Neural-network predictions

amorphous Ge22Se78
functional: an ML model of a learned potential
mass density: 3.9 g cm⁻³

amorphous Sb87La13 oxynitride with 14% N
functional: an ML model of a learned potential
mass density: 5.2 g cm⁻³

amorphous Si0.38Sr0.36Mg0.26OxNy (N/(N+O) = 0.23)
functional: an ML model of a learned potential
mass density: 3.5 g cm⁻³

amorphous Al50Si50 oxynitride with 17% N
functional: an ML model of a learned potential
mass density: 2.7 g cm⁻³

amorphous La0.6Al0.26Si0.14O1.57
functional: an ML model of a learned potential
mass density: 5.1 g cm⁻³

amorphous Si53Y37Ti10 oxynitride with 15% N
functional: an ML model of a learned potential
mass density: 3.7 g cm⁻³

amorphous S16Se30Si54
functional: an ML model of a learned potential
mass density: 2.9 g cm⁻³

amorphous Si0.6Y0.34Al0.06OxNy (N/(N+O) = 0.23)
functional: an ML model of a learned potential
mass density: 3.6 g cm⁻³

amorphous Se93Si7
functional: an ML model of a learned potential
mass density: 3.9 g cm⁻³

amorphous Ga51Ti49 oxynitride with 32% N
functional: an ML model of a learned potential
mass density: 4.6 g cm⁻³

amorphous As36Ga5Ge26Te33
functional: an ML model of a learned potential
mass density: 5.1 g cm⁻³

amorphous Si57Sc23Ta20 oxynitride with 8% N
functional: an ML model of a learned potential
mass density: 3.7 g cm⁻³

amorphous Si0.62Al0.29Sr0.09OxNy (N/(N+O) = 0.08)
functional: an ML model of a learned potential
mass density: 2.7 g cm⁻³

amorphous Ge45Se36Si9Te10
functional: an ML model of a learned potential
mass density: 4.5 g cm⁻³

amorphous As25Ge5Se51Te19
functional: an ML model of a learned potential
mass density: 4.5 g cm⁻³

amorphous Ge34Ga6As13Se47
functional: an ML model of a learned potential
mass density: 4.6 g cm⁻³

amorphous Ge8Ga7S85
functional: an ML model of a learned potential
mass density: 2.3 g cm⁻³

amorphous Ta0.59Sr0.35Al0.06OxNy (N/(N+O) = 0.3)
functional: an ML model of a learned potential
mass density: 6.1 g cm⁻³

amorphous Si13Ga21S66
functional: an ML model of a learned potential
mass density: 2.4 g cm⁻³

amorphous Ge30Se39Si11Te20
functional: an ML model of a learned potential
mass density: 4.4 g cm⁻³

amorphous Si0.67Sc0.27La0.06OxNy (N/(N+O) = 0.17)
functional: an ML model of a learned potential
mass density: 3.0 g cm⁻³

amorphous P16S48Si36
functional: an ML model of a learned potential
mass density: 2.0 g cm⁻³

amorphous Si0.54La0.43Ti0.03OxNy (N/(N+O) = 0.1)
functional: an ML model of a learned potential
mass density: 4.4 g cm⁻³

amorphous Si0.81Sc0.19O1.905
functional: an ML model of a learned potential
mass density: 2.4 g cm⁻³